At the ML-r2SCAN level, a dilute Y solute in Te (Im-3m, no. 229) shows a heat of solution from its element of -3.2 eV.